Neither calculated nor measured, every value below is a machine-learned model's estimate of what the named method would find. Some random noise has been added.

For one Zr atom in an interstitial position at the Si(001) face beneath a layer of Zr5Ge3 (remark: an idealized interface), the best-site segregation energy at the estimated r2SCAN meta-GGA level of theory is about -3.7 eV.
For a N atom occupying a Si lattice site complexed with a Sc atom occupying a Ge lattice site in zinc-blende Si₀.₅Ge₀.₅ (F-43m, chemically ordered alloy), estimated HSE06 hybrid DFT gives the E_bind (neutral defects, > 0 is attractive) as about 2.98 eV.
When a substitutional molybdenum dopant complexed with a substitutional copper dopant in diamond-cubic Ge is treated with estimated HSE06 hybrid DFT, the binding energy (positive if they attract) (between neutral defects) is 0.8 eV.
For reference, the estimated r2SCAN meta-GGA work of separation (relaxed separated slabs minus the joined interface, per unit area, with the impurity on its preferred side) for CuAu(101) on YOF(0001) (rhombohedral oxyfluoride type) with 7.3 atoms/nm² of S where the two meet (remark: not checked against measurements) is 0.0 J/m^2.
If estimated r2SCAN meta-GGA is used for As on a host lattice site at an interface site in the Ag (fcc)/Ge(001) stack (remark: an idealized interface), the resulting best-site segregation energy is -1.38 eV.
The binding energy for neutral defects (energy cost of separating the pair) for a Co interstitial defect next to a substitutional La impurity in diamond cubic silicon, according to estimated HSE06 hybrid DFT, is 2.3 eV.
The value we adopt for the estimated r2SCAN meta-GGA best-site segregation energy of As occupying one Si site located at the Si(111)/ScSi boundary (remark: an idealized interface) is -0.88 eV.
The estimated r2SCAN meta-GGA functional places the relaxed film-substrate work of separation for the NiAl(110)/N-terminated Ta2N(-12-11) (ε-Fe2N type) stack with an amount of P equivalent to 0.62 ML between the layers (remark: not checked against measurements) at 1.60 J/m^2.
For the complex formed when an interstitial N atom joins a vacancy with four Be on neighbouring lattice sites in diamond-cubic Ge (Fd-3m), estimated HSE06 hybrid DFT gives the trapping energy (energy released when the neutral cluster binds one more neutral interstitial) as 5.1 eV.
Q: What is the estimated HSE06 hybrid DFT binding energy of the complex (neutral pair from neutral constituents, positive = bound) for Zn on Ga's site next to interstitial Pd in zinc-blende GaP (F-43m)? A: 1.6 eV.
In the estimated r2SCAN+rVV10 description of the Rh(111)/La2SiO5(100) (X1 oxyorthosilicate type) junction incorporating 9.5 Cl atoms per square nanometre (remark: this method failed a lab check: a work of adhesion's change between two substrates), the relaxed separation energy per unit area is 0.94 J/m^2.
For the binding energy (neutral pair from neutral constituents, isolated defects minus complex) of Bi on O's site next to interstitial Li in β-Ga2O3 (C2/m), estimated HSE06 hybrid DFT yields about 1.1 eV.
The estimated r2SCAN meta-GGA data give the work of separation after relaxation for the Ni(111)/WO3(010) (monoclinic tungsten trioxide type) interface with S impurities at 1.3e15 cm⁻² (remark: not checked against measurements) as 0.03 J/m^2.
The estimated HSE06 hybrid DFT value of the binding energy for neutral defects (positive means attraction) for Al on W's site next to Ge on W's site in 2H-WSe2 (P63/mmc) is 0.65 eV.
Q: What is the estimated r2SCAN+rVV10 relaxed interfacial work of separation for the Zn(0001)/LiGaO2(100) (β-NaFeO2 type) stack with a sheet density of 1.4e15 Mn atoms per cm² between the layers (remark: this method failed a lab check: a work of adhesion's change between two substrates)? A: 2.7 J/m^2.
Modelling interstitial Hf trapped by the vacancy-dopant cluster Bi3V in Si-I (remark: all defects neutral) with estimated HSE06 hybrid DFT, one finds that the interstitial trapping energy is 1.39 eV.
The estimated HSE06 hybrid DFT value of the binding energy of the complex for neutral pair from neutral constituents (> 0 is attractive) for the Cl(O)–Nb(i) center in ceria (CeO2) is -0.2 eV.
We report the estimated HSE06 hybrid DFT binding energy Eb for neutral pair from neutral constituents (> 0 is attractive) for the Bi–vacancy complex (BiO–VO) in m-HfO2 as 3.7 eV.
